Approximate values from a learned model for known or invented materials

Calculations on a Si$_{0.5}$Ge$_{0.375}$Sn$_{0.125}$/ZnSe heterostructure, strained to Si (001) with ML-HSE06+SOC (remark: this method failed a lab check) yield a valence band offset E$_{v}$(Si$_{0.5}$Ge$_{0.375}$Sn$_{0.125}$) − E$_{v}$(ZnSe) of 1.3 eV.

Calculations on a Mg$_{2}$Si(111)/LaBO$_{3}$(100) heterostructure with ML-r2SCAN+rVV10 with HSE06 band edges yield a valence band offset E$_{v}$(Mg$_{2}$Si) − E$_{v}$(LaBO$_{3}$) of 4.5 eV.